# Predictions of a model fitted to DFT for materials that may not exist

We ran ML-r2SCAN+rVV10 on the (-2 1 2) facet of C10H16MoN6 (P-1) and found that its valence band maximum below the vacuum level is 4.22 eV.
When the (1 1 0) facet of C15H12BrClN2O3 (Cc) is calculated with ML-r2SCAN, the valence band maximum below the vacuum level is 5.63 eV.
When the (0 1 0) facet of Cd2BaTe3 (Cmc21) is calculated with ML-r2SCAN+rVV10, the valence band maximum below the vacuum level is 5.31 eV.
When the (10-17) facet of (SeCl6)(Cl2) (R-3) is calculated with ML-r2SCAN+rVV10, the valence band maximum below the vacuum level is 6.97 eV.
We ran ML-r2SCAN+rVV10 on the (0 1 0) facet of YICl2 (Cmcm) and found that its valence band maximum below the vacuum level is 6.85 eV.
When the (11-1) surface of Ti2Sn3Ge5O20 (C2/c) is calculated with ML-r2SCAN, the valence band maximum below the vacuum level is 7.86 eV.
When the (10-10) facet of NaF (P63/mmc) is calculated with ML-r2SCAN, the valence band maximum below the vacuum level is 6.61 eV.
When the (0 1 0) facet of Ho2GeO5 (P21/c) is calculated with ML-r2SCAN (remark: 4f levels left out), the valence band maximum below the vacuum level is 6.88 eV.